| Formula | Theory | Remark | Electron barrier [eV] |
|---|---|---|---|
| film of a-Dy0.9Al0.1O1.5 on 4H-SiC | ML-r2SCAN with hybrid band edges | a learned potential made the glass; this method failed a lab check; 4f levels left out | 0.0 |
| amorphous Hf0.5Pr0.5O1.27N0.32 on monolayer WS2 | ML-r2SCAN with hybrid band edges | a learned potential made the glass; this method failed a lab check; 4f levels left out | 2.7 |
| amorphous Hf0.7Al0.3N1.23 on GaN | ML-r2SCAN with hybrid band edges | a learned potential made the glass; this method failed a lab check | 0.4 |
| amorphous Ba0.7Sc0.3O1.15 on Si | ML-r2SCAN with hybrid band edges | a learned potential made the glass; this method failed a lab check | 1.2 |
| amorphous Tm0.8Y0.2O1.5 on 4H-SiC | ML-r2SCAN with hybrid band edges | a learned potential made the glass; this method failed a lab check; 4f levels left out | -0.1 |
| film of a-YO0.91N0.39 on gallium nitride | ML-r2SCAN with hybrid band edges | a learned potential made the glass; this method failed a lab check | 0.7 |
| film of a-P2O3 on gallium nitride | ML-r2SCAN with hybrid band edges | a learned potential made the glass; this method failed a lab check | 4.6 |
| film of a-Si0.7Ta0.3O1.31N0.56 on single-layer molybdenum diselenide | ML-r2SCAN with hybrid band edges | a learned potential made the glass; this method failed a lab check | 1.1 |
| film of a-Ce0.8Si0.2O2 on 4H-SiC | ML-r2SCAN with hybrid band edges | a learned potential made the glass; this method failed a lab check | 0.2 |
| amorphous Er0.7Zn0.3O1.35 on GaN | ML-r2SCAN with hybrid band edges | a learned potential made the glass; this method failed a lab check; 4f levels left out | 0.8 |
| film of a-Nd0.8Si0.2O1.6 on 4H-SiC | ML-r2SCAN with hybrid band edges | a learned potential made the glass; this method failed a lab check; 4f levels left out | 0.7 |
| amorphous Si0.6Al0.4O1.1N0.47 on GaN | ML-r2SCAN with hybrid band edges | a learned potential made the glass; this method failed a lab check | 3.1 |